According to ML-DFT-r2SCAN, ScZn$_6$SnPd$_{41}$ (Pmma) has an unscreened Drude plasma energy of 4.07 eV. At the ML-DFT-r2SCAN level, Y$_2$AuGa$_3$ (Pmm2) shows an E$_{coh}$ of 4.15 eV/atom. According to ML-DFT-r2SCAN, La$_7$Co$_2$Ag$_2$ (Imm2) has a solar-weighted absorptance of an optically thick sample of 35.6 %. At the ML-r²SCAN + spin-orbit coupling level, BaY2PtO6 (P21/c) shows a SOC-induced valence-band spin splitting of 0.00 meV.